compound & symmetry & case & method & τ_median of heat-conducting phonons [ps] \\
\hline
BaP10 & Cmc21 & at 300 K & ML-DFT-r2SCAN & 6 \\
Ga₅N₃S₃ & Pmm2 & at 300 kelvin & ML-DFT-r2SCAN & 46 \\
Sr₅CaSmTlTe₈ & P4/n & at 300 kelvin & ML-r2SCAN+rVV10 & 11 \\
MgBa2S3 & Cmc21 & at 300 K & ML-DFT-r2SCAN & 16 \\